Q: What does ML-r2SCAN+rVV10 with HSE06 band edges give for strontium(0001) [P63/mmc] on a lead titanate (100) [P4mm] substrate (remark: this method failed a lab check)?
A: The electron barrier is 0.1 eV.